{"compound": "BaUSiS6", "space_group": "P1, triclinic", "method": "ML-r2SCAN+rVV10 shifted to the HSE06 gap", "long-wavelength limit of the optical refractive index n_∞": 2.37}
{"compound": "MoS(AsS4)", "space_group": "Cc, monoclinic", "method": "ML-r2SCAN+U shifted to the HSE06 gap", "long-wavelength limit of the optical refractive index n_∞": 2.67}
{"compound": "Ba4MgRu3O12", "space_group": "Pmmn, orthorhombic", "method": "ML-r2SCAN shifted to the HSE06 gap", "long-wavelength limit of the optical refractive index n_∞": 2.55}
{"compound": "ZnVTeO6", "space_group": "C2/c, monoclinic", "method": "ML-r2SCAN shifted to the HSE06 gap", "long-wavelength limit of the optical refractive index n_∞": 2.16}
{"compound": "NaCs3Ba2H8", "space_group": "P-3m1, trigonal", "method": "ML-r2SCAN shifted to the HSE06 gap", "long-wavelength limit of the optical refractive index n_∞": 1.78}
{"compound": "LiYbW2O8", "space_group": "P2/c, monoclinic", "method": "ML-r2SCAN shifted to the HSE06 gap", "long-wavelength limit of the optical refractive index n_∞": 1.95}
{"compound": "Ba2Be2BiAs3O8F10", "space_group": "Pm, monoclinic", "method": "ML-r2SCAN shifted to the HSE06 gap", "long-wavelength limit of the optical refractive index n_∞": 1.65}
{"compound": "Rb2SrAs4O12", "space_group": "R3m, rhombohedral", "method": "ML-r2SCAN shifted to the HSE06 gap", "long-wavelength limit of the optical refractive index n_∞": 1.66}